- amorphous Ni63Al37 oxide: ML-r2SCAN+rVV10 (remark: a learned potential made the glass) Young's modulus (Y) 124 GPa
- amorphous aluminum silicon boron oxynitride (Si/(Al+Si+B) = 0.18, B/(Al+Si+B) = 0.11, N/(N+O) = 0.5): ML-r2SCAN+rVV10 (remark: a learned potential made the glass) Young's modulus (Y) 185 GPa
- amorphous Si₀.₆₆Zr₀.₃₄O₂: ML-r2SCAN+rVV10 (remark: a learned potential made the glass) Young's modulus (Y) 73 GPa
- amorphous Si₀.₃₈Hf₀.₂₇Nb₀.₂Ta₀.₁₅O₂.₁₇: ML-r2SCAN+rVV10 (remark: a learned potential made the glass) Young's modulus (Y) 78 GPa
- amorphous Ge39Hf36B25 oxide: ML-r2SCAN+rVV10 (remark: a learned potential made the glass) Young's modulus (Y) 77 GPa
- amorphous silicon boron oxynitride (B/(Si+B) = 0.26, N/(N+O) = 0.37): ML-r2SCAN+rVV10 (remark: a learned potential made the glass) Young's modulus (Y) 107 GPa
- amorphous Si56La23Nb14Ti7 oxide: ML-r2SCAN+rVV10 (remark: a learned potential made the glass) Young's modulus (Y) 70 GPa
- amorphous W85Si11Mg4 oxynitride with 7% N: ML-r2SCAN+rVV10 (remark: a learned potential made the glass) Young's modulus (Y) 46.0 GPa
- amorphous Ti₀.₄Al₀.₂₇Si₀.₂₁Sc₀.₁₂O₁.₈₁: ML-r2SCAN+rVV10 (remark: a learned potential made the glass) Young's modulus (Y) 112 GPa
- amorphous silicon hafnium aluminum oxynitride (Hf/(Si+Hf+Al) = 0.2, Al/(Si+Hf+Al) = 0.15, N/(N+O) = 0.5): ML-r2SCAN+rVV10 (remark: a learned potential made the glass) Young's modulus (Y) 159 GPa
- amorphous Al₀.₅₁Zr₀.₂₈Y₀.₂₁O₁.₆₄: ML-r2SCAN+rVV10 (remark: a learned potential made the glass) Young's modulus (Y) 135 GPa
- amorphous Si₀.₆₈K₀.₁₈Ti₀.₁₄O₁.₇₃: ML-r2SCAN+rVV10 (remark: a learned potential made the glass) Young's modulus (Y) 48.9 GPa
- amorphous Fe₀.₇₉Si₀.₀₈B₀.₁₃: ML-r2SCAN (remark: a learned potential made the glass; the modulus is about 15% above a fully relaxed glass's) Young's modulus (Y) 163 GPa
- amorphous Zr₀.₅₇Ta₀.₁₅W₀.₀₆N₀.₂₂: ML-r2SCAN (remark: a learned potential made the glass; the modulus is about 15% above a fully relaxed glass's) Young's modulus (Y) 131 GPa
- amorphous Ge₀.₀₅Si₀.₀₈Se₀.₄₁S₀.₄₆: ML-r2SCAN+rVV10 (remark: a learned potential made the glass) Young's modulus (Y) 10.9 GPa
- amorphous Bi₀.₅₇Ba₀.₄₃O₁.₂₈: ML-r2SCAN+rVV10 (remark: a learned potential made the glass) Young's modulus (Y) 33.4 GPa